However they are worded, all statements below give machine-learned estimates of the named method's results, not calculations or measurements. Some random noise has been added.

Within ML-HSE06, the binding energy (energy released when two neutral defects form a neutral pair) for the Cr_i defect and one Ag atom in place of a host Al atom in adjacent positions in the AlN lattice comes to 5.7 eV.
When zinc-blende BAs containing an interstitial H atom and one C atom in place of a host As atom as nearest neighbours is treated with ML-HSE06, the neutral binding energy (referenced to the two isolated neutral defects, positive if pairing is favoured) is 2.74 eV.
Using ML-HSE06, we find that the binding energy (energy released when two neutral defects form a neutral pair) for the first-neighbour pair formed by Fe at an interstitial site and the Ga-on-Ce substitution in CeO2 is about 2.8 eV.
When a defect pair in HfSiO4 (I41/amd) with Mo on the Si sublattice next to an extra Sc atom between lattice sites is treated with ML-HSE06, the pair binding energy (energy of the isolated neutral defects minus that of the neutral pair) is 5.5 eV.
